- monolayer SnSe on Hf(0001): ML-r2SCAN+rVV10 with HSE06 band edges (remark: this method failed a lab check) electron barrier 0.86 eV
- monolayer TiS3 on Bi(01-12): ML-r2SCAN+rVV10 with HSE06 band edges (remark: this method failed a lab check) electron barrier 0.24 eV